Estimated by a model fitted to DFT

Within ML-estimated DFT-HSE06, the manganese-silver pair (Mn(i)–Ag(Sc)) in C-type scandium oxide is found to have a pair binding energy for Fermi level at the conduction band minimum (energy released on pairing) of 0.05 eV. The potassium-silicon pair (K(i)–Si(C)) in cubic carbon (space group Fd-3m) was studied in ML-predicted DFT-HSE06 (remark: shallow levels aren't counted), where its transition level ε(-/+) measured from the VBM equals 5.27 eV. Within ML-predicted DFT-HSE06, the oxygen-selenium pair (O(i)–Se(O)) in m-hafnium oxide (remark: shallow levels aren't counted) is found to have a transition level ε(4+/6+) measured from the VBM of 0.26 eV. Within estimated DFT-HSE06, the zirconium-silicon pair (ZrSi–SiO) in quartz (silica) (space group P3221) (remark: shallow levels aren't counted) is found to have a transition level ε(0/+) measured from the VBM of 3.58 eV. Within surrogate DFT-r2SCAN, As migration by the interstitial mechanism in YF3 (space group Pnma) (orthorhombic, charge -1) is found to have a migration barrier of 0.71 eV. Within ML-estimated DFT-HSE06, the lithium-phosphorus pair (Li(i)–P(O)) in rutile tin dioxide is found to have a pair binding energy for P(O)^{5+} + Li(i)^{+} → (P(O)-Li(i))^{6+} (energy released on pairing) of -1.34 eV. The nickel-sodium pair (Ni(i)–Na(i)) in gallium phosphide was studied in surrogate DFT-HSE06, where its pair binding energy for Fermi level at the valence band maximum (energy released on pairing) equals -0.34 eV. B on Mg's site next to interstitial F in MgO (space group Fm-3m) was studied in ML-DFT-HSE06 (remark: shallow levels aren't counted), where its transition level ε(2-/0) measured from the VBM equals 6.28 eV. The selenium-aluminum pair (SeSi–AlSi) in 4H-silicon carbide was studied in surrogate DFT-HSE06 (remark: shallow levels aren't counted), where its transition level ε(-/0) measured from the VBM equals 2.6 eV. Within surrogate DFT-r2SCAN, P migration by the vacancy mechanism in AlN (space group P63mc) (wurtzite, on N's site, paired with a vacancy of N, charge +3) is found to have a migration barrier of 3.39 eV. Within ML-predicted DFT-HSE06, the potassium-indium pair (KGa–InGa) in gallium nitride (remark: shallow levels aren't counted) is found to have a transition level ε(-/0) measured from the VBM of 1.13 eV. Within ML-estimated DFT-HSE06, the fluorine-selenium pair (F(i)–Se(O)) in bixbyite indium oxide is found to have a pair binding energy for Se(O)^{4+} + F(i)^{-} → (Se(O)-F(i))^{3+} (energy released on pairing) of 1.8 eV. Within ML-DFT-HSE06, the indium-aluminum pair (In(i)–Al(Zn)) in monoclinic IGZO (space group P2/m) (atomically ordered alloy) is found to have a pair binding energy for Al(Zn)^{+} + In(i)^{3+} → (Al(Zn)-In(i))^{4+} (energy released on pairing) of -1.16 eV. The fluorine-germanium pair (F(i)–Ge(Ca)) in fluorite calcium fluoride was studied in estimated DFT-HSE06 (remark: shallow levels aren't counted), where its transition level ε(-/+) measured down from the CBM equals 4.18 eV. The manganese-yttrium pair (Mn(i)–Y(Zr)) in monoclinic zirconia was studied in ML-estimated DFT-HSE06 (remark: shallow levels aren't counted), where its transition level ε(+/2+) measured from the VBM equals 2.13 eV. Within ML-predicted DFT-HSE06, the gallium-chlorine pair (GaAl–ClO) in rhombohedral lanthanum aluminate (space group R-3c) (remark: shallow levels aren't counted) is found to have a transition level ε(+/2+) measured from the VBM of 0.11 eV. Within ML-predicted DFT-HSE06, the tantalum-carbon pair (TaHf–CZr) in monoclinic HZO (space group Pc) (atomically ordered alloy) is found to have a pair binding energy for Fermi level in the middle of the gap (energy released on pairing) of 0.59 eV. Within ML-DFT-r2SCAN, vacancy-mediated lithium diffusion on the yttrium sublattice in rhombohedral yttrium oxyfluoride (space group R-3m) (net charge -5) is found to have a migration barrier of 2.38 eV. Within ML-predicted DFT-HSE06, the gallium-tin pair (Ga(i)–Sn(Ga)) in beta-gallium oxide is found to have a pair binding energy for neutral pair from neutral constituents (energy released on pairing) of -0.23 eV. Within ML-estimated DFT-HSE06, the vacancy-silicon pair (VMo–SiS) in 2H-molybdenum disulfide is found to have a pair binding energy for Fermi level in the middle of the gap (energy released on pairing) of 2.36 eV. Within ML-predicted DFT-HSE06, the rhenium-nitrogen pair (ReHf–NO) in hafnon (hafnium silicate) is found to have a pair binding energy for Fermi level at the valence band maximum (energy released on pairing) of -3.62 eV. Vacancy-mediated iron diffusion on the silicon sublattice in orthorhombic nickel monosilicide (space group Pnma) was studied in ML-estimated DFT-r2SCAN, where its migration barrier equals 1.73 eV. Within ML-estimated DFT-r2SCAN, tantalum interstitial migration in gallium arsenide (doubly positive) is found to have a migration barrier of 1.84 eV. Within estimated DFT-HSE06, the chromium-carbon pair (Cr(i)–C(i)) in silicon (remark: shallow levels aren't counted) is found to have a transition level ε(0/+) measured from the VBM of 0.25 eV.